Estimates, from a fitted model

For each compound: ML-estimated bandgap [eV]; ML-estimated incompressibility [gigapascals]; ML-estimated enthalpy of formation ΔH_f [eV/atom]; ML-estimated highest Γ-point phonon frequency [wavenumbers]
Rb2ReH9: 5.5 14.6 -0.24 2013
Ba2In2Se4.95Te0.05 (space group Pbca): 2.1 36.5 -1.4 245
AgAsSe1.98S0.02: 1.2 61 -0.13 215
NiO0.97F0.03: 3.9 190 -1.3 445
Mn0.04Re0.96SSe (space group P-1): 1.2 86 -0.56 447
GaSb0.4As0.6: 0.8 67 -0.32 261
PdSeO0.04S0.96 (space group Pbca): 0.69 42.6 -0.27 437
In0.6Ga0.4AgTe2 (space group I-42d): 1.1 37.6 -0.30 199
Zn6Cl2O5: 3.6 77 -1.7 644
Tl4Ag2Se4Pb: 0.64 35.9 -0.32 156
Tl2ZnSn0.15Si0.85S4: 2.5 29.8 -0.70 564
KH2Cl3O9: 8.0 16.1 -0.50 1696
KPrSn0.02Si0.98S4: 3.4 27.3 -1.7 538
Tb3SiO6Cl (space group Pnma): 5.9 121 -3.6 986
CsLaO2: 4.5 67 -2.9 398
Na4CoAuS5: 1.4 31.6 -0.9 427